Estimates, from a fitted model

Columns: ML-estimated band gap [electronvolts]; ML-estimated volume modulus [GPa]; ML-estimated total thermal conductivity [W/(m K)]; ML-estimated hardness [GPa]
Cl3 La5 P2 Se9 is 2.25, 47.4, 0.99, 2.32
Cr2 Cs3 Na1 O11 Sc2 is 2.43, 46.9, 1.46, 4.18
Gd6SiRu6O23 is 0.86, 188, 2.93, 12.7
Br3 K6 N1 is 1.85, 16.4, 0.95, 0.77
Ba2 K1 Nb3 O10 is 3.28, 96, 1.78, 6.3
B1 O9 Sc3 W1 is 4.05, 156, 3.59, 9.2
As3 Ca2 Ta1 is 0.85, 52, 1.95, 4.23
Cd1 Na2 S6 Si2 is 3.26, 28.3, 1.21, 1.98
Ga1 Na1 S3 is 2.83, 25.7, 1.60, 1.65
Ba4 Ge1 P4 is 1.15, 39.7, 1.13, 3.38
B4 Dy1 W1 (Pbam) is 0.39, 232, 13.0, 24.8
S6 Sr1 W1 Zn2 is 2.40, 39.2, 0.99, 3.56
La$_{1.9}$Nd$_{0.1}$Ge$_{2}$Se$_{7}$ is 1.60, 41.5, 0.75, 2.30
Li2 Se4 Sn1 Sr1 is 2.25, 32.4, 1.42, 1.81
Nd1 P1 S1 is 1.31, 85, 2.46, 4.56
Na$_{2}$Zn$_{0.79}$Cd$_{0.21}$SnS$_{4}$ is 2.61, 31.0, 1.66, 1.59